# ML estimates for known or invented materials

[ML-r²SCAN with HSE06 band edges] Zr3Cu4Si2 on 3C-SiC(001) (remark: this method failed a lab check): Schottky barrier height for electrons = 0.29 eV
[ML-r²SCAN+rVV10] amorphous C50Si35H15 at 2.512 g/cm³ (remark: a learned potential made the glass): elastic modulus (E) = 234 GPa
[ML-r2SCAN] amorphous SiO2/HfO2 with an oxide layer of 75% Nb and 25% In (remark: a learned potential made the glass; this method failed a lab check; the HfO2 is largely crystalline): ΔVt = -0.177 V
[ML-r²SCAN+rVV10 with HSE06 band edges] monolayer MoSSe (Se side down) on Ti(10-10) (remark: this method failed a lab check): Schottky barrier height for electrons = 1.01 eV
[ML-HSE06 + spin-orbit coupling] Si₀.₃₇₅Ge₀.₆₂₅/Ge heterojunction on GaAs(001) (remark: this method failed a lab check): ΔEc (Ge relative to Si₀.₃₇₅Ge₀.₆₂₅) = 0.16 eV
[ML-r2SCAN] MgHf₂P₃ [P3̄m1, trigonal]: plasma frequency ωp = 3.97 eV
[ML-r²SCAN+rVV10] Ag₃BiSe₂S₂ [C2, monoclinic]: estimated E_gap = 0.00 eV
[ML-r2SCAN] Ti₅CuBi₃ [P6₃/mcm, hexagonal] (remark: without LO-TO splitting): highest-frequency Γ mode without LO–TO splitting = 281 1/cm